Machine-learning estimates for materials that may not exist (not simulated directly):

Within ML-PBEsol, HfPt(111) in Pm-3m, no. 221 is found to have a work function Φ of 3.74 eV.
antimony(0001) bonded to boron oxide (01−11) (trigonal boria type) was studied in ML-r2SCAN+rVV10 with HSE06 band edges, where its n-SBH equals 3.17 eV.